Predictions of a model fitted to DFT for materials that may not exist (not simulated directly)

- Mg2ZnSeS2 in Cmc21, Li on Zn's site: ML-HSE06 (remark: further charges may be stable) acceptor level (0/-) above E_v 0.68 eV
- Sn2BNSe2 in P2_1, C_N: ML-r²SCAN+rVV10 with HSE06 band edges (remark: further charges may be stable) acceptor level (0/-) above E_v 0.08 eV
- ErBi2O4Cl in P4/mmm, Se_Cl: ML-HSE06 (remark: further charges may be stable; 4f levels left out) acceptor level (0/-) above E_v 1.11 eV
- Sr3Ga2B4S12 in Cmmm, Ga_Sr: ML-DD-RSH-CAM (remark: further charges may be stable) acceptor level (0/-) above E_v 2.05 eV
- LaBiCu2O2Se2 in P4mm, Mg on La's site: ML-r²SCAN with HSE06 band edges (remark: further charges may be stable) acceptor level (0/-) above E_v 0.02 eV
- Ag2ZnCoS3 in C2, V_Co: ML-DD-RSH-CAM (remark: further charges may be stable) acceptor level (0/-) above E_v 0.95 eV
- double perovskite Ba2ZnMoO6, K_Ba: ML-DD-RSH-CAM (remark: further charges may be stable) acceptor level (0/-) above E_v 1.47 eV
- RbSbBrF3 in P-1, F vacancy: ML-r²SCAN with HSE06 band edges (remark: further charges may be stable) acceptor level (0/-) above E_v 2.98 eV
- In2MoO6 in P42/mnm, Ta on Mo's site: ML-DD-RSH-CAM (remark: further charges may be stable) acceptor level (0/-) above E_v 1.48 eV
- Cu3TaSe4 in Pmn2_1, V_Cu: ML-HSE06 (remark: further charges may be stable) acceptor level (0/-) above E_v 0.05 eV
- Al5C3N in P63/mmc, B on C's site: ML-HSE06 (remark: further charges may be stable) acceptor level (0/-) above E_v 0.25 eV
- YCuOSe in P4/nmm, Zr on Y's site: ML-r²SCAN with HSE06 band edges (remark: further charges may be stable) acceptor level (0/-) above E_v 2.03 eV